| Compound | Symmetry | Case | Method | E_vac − EF [eV] |
|---|---|---|---|---|
| palladium telluride (Pd3Te) | P3m1 | (10-10) surface plane | ML-r²SCAN | 4.73 |